{"formula": "Tl3Cu3Ta2Te8", "sg": "C2", "xc": "ML-r2SCAN+rVV10 and r2SCAN", "size of hydrostatic d [pC/N]": 1.3}
{"formula": "Mn3Co3Al2", "sg": "Pmmm", "xc": "ML-r²SCAN", "log moment slope with log volume": 0.9}
{"formula": "Cu₄Au₇Ge", "sg": "P4/mmm", "xc": "ML-r²SCAN", "unscreened plasma energy of free electrons [eV]": 6.8}
{"formula": "Cs₂MnTe₂", "sg": "Ibam", "case": "temp. 300 K", "xc": "ML-r2SCAN+rVV10", "median lifetime (heat carriers) [ps]": 10}